Neural-network predictions (not first-principles results).

| formula | symmetry | functional | static k value |
|---|---|---|---|
| CoGaTa2O8 | No. 71 | ML-r2SCAN+U, with HSE06's ε∞ | 35.2 |
| Mg2Ti3S8 | C2/m | ML-r2SCAN meta-GGA | 61.5 |
| LiTa3O8 | No. 15 | ML-r2SCAN meta-GGA | 29.7 |
| RbSc(CO3)2 | No. 15 | ML-r2SCAN meta-GGA | 8.2 |
| Ba2HfTiN4 | No. 99 | ML-r2SCAN meta-GGA | 27.7 |
| SrPdTeO6 | No. 149 | ML-r2SCAN meta-GGA | 9.5 |
| Tl8CaO5 | No. 166 | ML-r2SCAN meta-GGA | 30.9 |
| Ga2TeS2 | No. 109 | ML-r2SCANh | 8.2 |